Output of a DFT surrogate for possibly hypothetical materials

When the (101̄4) surface of Rb₂Zr₃OF₁₂ [R3̄m, rhombohedral] (from the bulk band edges) is calculated with ML-HSE, the VBM depth below vacuum is 9.77 eV.
We ran ML-r²SCAN on a neutral missing Zr atom (v_Zr) in ZrFeAs [P6̄2m, hexagonal] (μ_Zr at the Zr-rich limit) and found that its defect formation enthalpy ΔH_f is 2.42 eV.
When a CuPt gate electrode on ZrO₂, with 2 interfacial O atoms per nm² is calculated with ML-r²SCAN (remark: a learned potential made the glass; this method failed a lab check), the effective workfunction Φ_eff is 5.17 eV.
When Pnma Sn2S3(001) on I4/mmm XeF2(110) is calculated with ML-r²SCAN+rVV10 with HSE06 band edges, the ΔE_v (Sn₂S₃ relative to XeF₂) is 2.50 eV.
We ran ML-HSE on a missing Cu atom (v_Cu) in CuScS₂ [P3m1, trigonal] (remark: further charges may be stable) and found that its acceptor ionization energy (0/-) is 0.02 eV.
When Ag2In2GeS6 [Cc] is calculated with ML-r²SCAN+rVV10 (remark: without LO-TO splitting), the maximum zone-center phonon frequency (no LO-TO splitting) is 408 cm-1.
We ran ML-r²SCAN+rVV10 with HSE06 band edges on SrMg₂Sb₂(101̄1) deposited on Si₂N₂O(110) and found that its ΔE_v (SrMg₂Sb₂ relative to Si₂N₂O) is 2.78 eV.
We ran ML-r²SCAN on Re on 6H-SiC(000-1) and found that its γ_int is 1.88 J m-2.